Estimates from a network trained on simulations for possibly hypothetical materials:

When La2FeSn2 (P4/mbm) is calculated with ML-DFT (r2SCAN), the plasma frequency is 1.7 eV.
We ran ML-DFT (r2SCAN) on Ta3RuCd2C (Fd-3m) and found that its plasma frequency is 2.1 eV.